Estimated by a model fitted to DFT

Formula  Symmetry  System  Method  Result
germanium  -  C_i in the +2 charge state  ML-predicted HSE06  migration barrier 0.73 eV
cubic BN  -  first-neighbour pair formed by Be occupying one B site and one Na atom in an interstitial position  ML-HSE06  pair binding energy for a Fermi level at mid-gap 1.15 eV
m-ZrO2  -  Sr on Zr's site next to a vacancy of Zr  ML-estimated HSE06  binding energy (positive if they attract) (between neutral defects) 1.67 eV
rutile SnO2  -  Fe_i-Ni_i pair  ML-predicted HSE06  binding energy, neutral complex from neutral partners 0.46 eV
2H-WS2  -  nearest-neighbor pair of Te replacing a S atom and an I atom occupying a S site  ML-predicted HSE06  binding energy (positive if they attract) (Fermi level at the valence band's top) -0.12 eV
anatase TiO2  I41/amd  Fe interstitial as a nearest neighbour of W on the Ti sublattice  ML-estimated HSE06  binding energy (positive if they attract) (between neutral defects) 0.13 eV
silicon  -  Pd on Si's site next to interstitial Co  estimated HSE06  binding energy at E_F = the valence band's top 0.19 eV
β-Si3N4  -  In on Si's site next to interstitial K  ML-predicted HSE06  binding energy with pair and constituents neutral 5.78 eV